Ge6N11Sc3 (space group P4bm) by ML-hybrid DFT (HSE06) → predicted smallest valence-to-conduction band separation at the same k-point 3.86 eV